Formula	Symmetry	Case	Method	Remark	Result
MgSi2Ni	P4/mmm	-	ML-DFT (r2SCAN)	-	estimated bandgap 0.0 eV
NaSbO3/SrSnO3 on La0.5Bi0.5In0.5Lu0.5O3(001)	-	-	an ML model of a dielectric-dependent hybrid + spin-orbit coupling	this method failed a lab check	barrier height for electrons going from NaSbO3 to SrSnO3 1.3 eV
Cs3YF7	Cm	-	ML-DFT (r2SCAN)	-	electron effective mass m* 14 m0
CuGa2SbS2	I-4m2	chlorine atom occupying a sulfur lattice site	ML-r2SCAN with HSE06 band edges	further charges may be stable	trap level Et − Ev (0/1-) 0.8 eV
amorphous Y79As17Al4 oxide	-	-	ML-DFT (r2SCAN)	a learned potential made the glass	energy of formation (E_form) -3.3 eV/atom
SrLaAlO4	Cmcm	-	ML-DFT (r2SCAN)	-	ion-clamped dielectric constant 4.0
a-ZrO2 with a Hf3Zr metal gate, with 4.5 O/nm² at the interface	-	-	ML-DFT (r2SCAN)	a learned potential made the glass	work per unit area to separate the interface without relaxation 3.9 J m⁻²
monolayer TiS3 on Rh(100)	-	-	ML-r2SCAN+rVV10 with HSE06 band edges	this method failed a lab check	φBn 0.1 eV
hexagonal MoS2(0001) on a CaGeN2(110) substrate	-	-	ML-r2SCAN+rVV10	this method failed a lab check	work of separation 0.4 J m⁻²
KBa5Fe7O16	Imm2	-	ML-r2SCAN+U and HSE06	-	εs 17
Zn2SiO4	I-42d	interstitial Na	an ML model of the study of a defect (r2SCAN, against HSE06's band edges)	further charges may be stable	defect formation energy at mid-gap under the most favorable growth conditions 1.1 eV
Sr3NiO4	Cmmm	cobalt atom occupying a nickel lattice site	ML-DD-RSH-CAM	further charges may be stable	trap level Et − Ev (0/1-) 4.2 eV
Mg(0001) on HfGeO4(001) (scheelite structure)	-	-	ML-r2SCAN+rVV10	this method failed a lab check	work of separation 1.3 J m⁻²
RaCrAlO4	Pca21	-	ML-hybrid DFT (HSE06)	-	εs 12
Tm11Sc6GeSe5S15	C2/m	-	ML-hybrid DFT (HSE06)	4f levels left out	estimated bandgap 0.0 eV
MgGa2C2	I4/mmm	-	ML-DFT (r2SCAN)	-	ε_elec from r2SCAN 9
amorphous Co53Ni19Ta15Zr13	-	-	ML-DFT (r2SCAN)	a learned potential made the glass; the modulus is about 15% above a fully relaxed glass's	Young's modulus 141 GPa
AgRhS2	I-42d	(100) surface plane, from the bulk band edges	ML-DFT (r2SCAN)	-	E_vac − E_VBM 5.7 eV
PtGeZnP3	Cm	-	ML-DFT (r2SCAN)	without LO-TO splitting	maximum zone-center phonon frequency (no LO-TO splitting) 423 cm-1
Ca5MgO6	P-3m1	-	ML-DFT (r2SCAN)	-	isotropic average of the lattice thermal conductivity tensor at 300 K without isotopic disorder (phonon Boltzmann equation, r2SCAN meta-GGA) 9 W/m-K
Cu(110) on top of BaTe(100)	-	-	ML-r2SCAN+rVV10 with HSE06 band edges	this method failed a lab check	φBn 0.3 eV
Sc3HS	Cmcm	-	ML-DFT (r2SCAN)	-	ρ(300 K) 63 micro-ohm cm
ZrVIr	Cmcm	neutral V vacancy, V-rich	ML-DFT (r2SCAN)	-	E_f 2.4 eV
Co2CrGe	P4/mmm	(001) surface plane	ML-RPBE	-	RPBE-calculated hydrogen adsorption energy ΔE_H* -0.4 eV